tetragonal Ba$_3$In$_2$O$_6$(001) deposited on orthorhombic SrSnO$_3$(010); ML-r2SCAN+rVV10 with HSE06 band edges; conduction band offset E$_c$(Ba$_3$In$_2$O$_6$) − E$_c$(SrSnO$_3$) -0.75 eV
Ni$_2$WSe$_4$ (I$\bar{4}$2m, tetragonal); ML-r2SCAN+rVV10; elastic tensor component C$_{33}$ 32 GPa
BaSrNb$_6$Al$_4$ (P6/mmm, hexagonal); ML-r²SCAN; elastic tensor component C$_{12}$ 59 GPa
CsSmCdS3 (Cmcm); ML-r2SCAN+rVV10 shifted to the HSE06 gap; ideal solar cell efficiency for a 0.5 μm thick absorber with direct absorption only 0.6 %
Sc$_4$RuTc$_2$ (R$\bar{3}$m, rhombohedral); ML-r²SCAN; longitudinal sound velocity 5.17 km s⁻¹
Sc$_2$Zn$_4$InGe (Amm2, orthorhombic); ML-r²SCAN; α$_s$ (opaque sample) 39.2 %
Y$_6$TiV$_2$S$_{16}$ (C2, monoclinic); ML-r²SCAN; Debye temperature (Θ$_D$) 294 K
Tl4(TeO3)3 (P31); ML-r²SCAN; hole DOS mass m$_{dh}$ 4.3 m₀
KRb2HgCl5 (potassium rubidium mercury chloride) (Immm); ML-r2SCAN+SOC; magnitude of the conduction-band spin splitting 0.0 meV
La2ScZn (Cmcm); ML-r²SCAN; cohesive energy E$_c$ 3.46 eV per atom
Ca$_3$Mg$_9$Ir$_3$RuN$_{12}$ (P4/mmm, tetragonal); ML-r²SCAN; cohesive energy E$_c$ 4.51 eV per atom
Mg$_3$AgAl$_3$Si$_2$ (P$\bar{6}$2m, hexagonal); ML-r²SCAN; figure of merit ρ$_{0λ}$ 21.8 ×10⁻¹⁶ Ω m²
Zr$_2$Rh$_3$PtPd$_4$ (P$\bar{4}$m2, tetragonal); ML-r²SCAN; imaginary permittivity ε″ at 633 nm 24.6
Cu$_4$F$_3$ (R$\bar{3}$m, rhombohedral); ML-r2SCAN+rVV10; magnetization M 0.001 μB/atom
Cu$_2$HgSiTe$_2$S$_2$ (C2, monoclinic); ML-r²SCAN; Debye-averaged speed of sound 2.33 km s⁻¹
amorphous Si67B18Ca15 oxynitride with 19% N; ML-r2SCAN+rVV10 (remark: a learned potential made the glass); average cation coordination 4.09